# Approximate values from a learned model for possibly hypothetical materials

According to ML-r2SCAN+rVV10, amorphous Zr97Se3 oxide (remark: a learned potential made the glass) has a density of 5.51 g/cm^3.
According to ML-r2SCAN+rVV10, amorphous In72Ga19Co9 oxide (remark: a learned potential made the glass) has a density of 6.54 g/cm^3.
According to ML-r2SCAN+rVV10, amorphous Si83Co17 oxide (remark: a learned potential made the glass) has a density of 2.51 g/cm^3.
According to ML-r2SCAN+rVV10, amorphous As18Si60Te22 (remark: a learned potential made the glass) has a density of 3.77 g/cm^3.
According to ML-r2SCAN+rVV10, a-Si0.76Al0.17Ti0.07Ox (remark: a learned potential made the glass) has a density of 2.36 g/cm^3.
According to ML-r2SCAN+rVV10, a-Zn0.58Mg0.25Ga0.17O1.08 (remark: a learned potential made the glass) has a density of 4.82 g/cm^3.
According to ML-DFT-r2SCAN, zinc-nickel amorphous alloy (60 at.% Zn and 40 at.% Ni) (remark: a learned potential made the glass) has a density of 8.22 g/cm^3.
According to ML-r2SCAN+rVV10, a-S0.58Te0.33Ge0.09 (remark: a learned potential made the glass) has a density of 3.74 g/cm^3.
At the ML-r2SCAN+rVV10 level, amorphous hafnium lutetium oxynitride (Hf0.57Lu0.43O0.472N0.876) (remark: a learned potential made the glass) shows a density of 10.03 g/cm^3.
According to ML-r2SCAN+rVV10, amorphous Ge49Si36Hf15 oxynitride with 26% N (remark: a learned potential made the glass) has a density of 4.47 g/cm^3.
At the ML-r2SCAN+rVV10 level, a-SiHfOx (Si:Hf = 88:12) (remark: a learned potential made the glass) shows a density of 2.89 g/cm^3.
At the ML-r2SCAN+rVV10 level, a-Hf0.85La0.08Sr0.07Ox (remark: a learned potential made the glass) shows a density of 8.82 g/cm^3.
According to ML-DFT-r2SCAN, Nb0.64W0.36 amorphous alloy (remark: a learned potential made the glass) has a density of 11.71 g/cm^3.
At the ML-r2SCAN+rVV10 level, amorphous Y24Se50Te26 (remark: a learned potential made the glass) shows a density of 5.21 g/cm^3.
According to ML-r2SCAN+rVV10, amorphous Si93Zr5La2 oxide (remark: a learned potential made the glass) has a density of 2.42 g/cm^3.
According to ML-DFT-r2SCAN, Fe0.42Co0.32B0.21C0.05 amorphous alloy (remark: a learned potential made the glass) has a density of 7.64 g/cm^3.
At the ML-r2SCAN+rVV10 level, amorphous tin indium gallium oxide (In/(Sn+In+Ga) = 0.26, Ga/(Sn+In+Ga) = 0.2) (remark: a learned potential made the glass) shows a density of 6.48 g/cm^3.
According to ML-r2SCAN+rVV10, amorphous Nb72Au28 oxynitride with 76% N (remark: a learned potential made the glass) has a density of 6.44 g/cm^3.
At the ML-r2SCAN+rVV10 level, amorphous indium gallium tin oxide (Ga/(In+Ga+Sn) = 0.37, Sn/(In+Ga+Sn) = 0.24) (remark: a learned potential made the glass) shows a density of 6.30 g/cm^3.
According to ML-r2SCAN+rVV10, amorphous Ga58Ta42 (remark: a learned potential made the glass) has a density of 11.35 g/cm^3.
At the ML-r2SCAN+rVV10 level, amorphous Zr66Hf27Fe7 oxide (remark: a learned potential made the glass) shows a density of 6.61 g/cm^3.
At the ML-r2SCAN+rVV10 level, a-W0.35Sr0.3Ga0.22Zr0.13O1.94 (remark: a learned potential made the glass) shows a density of 5.45 g/cm^3.
At the ML-r2SCAN+rVV10 level, amorphous silicon zirconium oxynitride (Si0.79Zr0.21O1.479N0.347) (remark: a learned potential made the glass) shows a density of 3.01 g/cm^3.
At the ML-DFT-r2SCAN level, La0.74Si0.26 amorphous alloy (remark: a learned potential made the glass) shows a density of 5.86 g/cm^3.